{"formula": "SbSBr", "sg": "I41/a", "xc": "ML-hybrid DFT (HSE06)", "static dielectric constant ε0": 31.6}
{"formula": "CsMgSb", "sg": "P4/nmm", "xc": "ML-r2SCAN and r2SCAN+rVV10", "static dielectric constant ε0": 10.7}
{"formula": "Sr2VWO6", "sg": "C2/m", "xc": "ML-r2SCAN+U and HSE06", "static dielectric constant ε0": 24.0}
{"formula": "K3CdH5", "sg": "I4/mcm", "xc": "ML-DFT (r2SCAN)", "static dielectric constant ε0": 8.2}
{"formula": "Ga5Al7O16", "sg": "R3m", "xc": "ML-DFT (r2SCAN)", "static dielectric constant ε0": 15.0}
{"formula": "RbFe2Se3", "sg": "Cmcm", "xc": "ML-r2SCAN and HSE06", "static dielectric constant ε0": 9.6}
{"formula": "MgCd2O3", "sg": "Cmc21", "xc": "ML-DFT (r2SCAN)", "static dielectric constant ε0": 8.7}
{"formula": "BeCrS4", "sg": "I-4", "xc": "ML-r2SCAN+U", "static dielectric constant ε0": 9.4}
{"formula": "KMnP3O9", "sg": "P-6c2", "xc": "ML-r2SCAN+U and HSE06", "static dielectric constant ε0": 5.82}
{"formula": "KCuF6", "sg": "R-3m", "xc": "ML-r2SCAN+U and HSE06", "static dielectric constant ε0": 6.18}
{"formula": "Pr3SbO7", "sg": "Cmcm", "xc": "ML-DFT (r2SCAN)", "static dielectric constant ε0": 26.7}
{"formula": "LiCuGa2S4", "sg": "I-4", "xc": "ML-DFT (r2SCAN)", "static dielectric constant ε0": 8.4}
{"formula": "LiP3O8", "sg": "P21/c", "xc": "ML-DFT (r2SCAN)", "static dielectric constant ε0": 5.04}
{"formula": "BaSr4S5", "sg": "C2/m", "xc": "ML-DFT (r2SCAN)", "static dielectric constant ε0": 11.3}
{"formula": "SAs2", "sg": "I41/a", "xc": "ML-r2SCAN and r2SCAN+rVV10", "static dielectric constant ε0": 8.7}
{"formula": "Hf2Se3S3", "sg": "Pm", "xc": "ML-r2SCAN and r2SCAN+rVV10", "static dielectric constant ε0": 10.5}